TaSn2 on a SiGe(100) substrate; ML-DFT-r2SCAN; interface energy per unit area 0.9 J/m^2
TaV2 on β-Ga2O3(001); ML-DFT-r2SCAN; interface energy per unit area -1.2 J/m^2